* Sb (0001) bonded to IrO<sub>2</sub> (110) (rutile structure): ML-r²SCAN+rVV10 (remark: this method failed a lab check) interfacial cleavage energy 1.68 J/m²